Compound	Symmetry	Functional	r2SCAN E<sub>g</sub> w/o SOC [eV]
CaO<sub>4</sub>Sc<sub>2</sub>	Cmcm	ML-r2SCAN	3.2